Surrogate-model predictions

Within ML-r2SCAN+rVV10, F-43m CuI(110) on F-43m InAs(100) is found to have a work of separation of 0.25 J/m².

the Pm3̄m Ti₃InN(100)/Fd3̄m SrPd₂(100) interface was studied in ML-r2SCAN+rVV10, where its work of separation equals 2.62 J/m².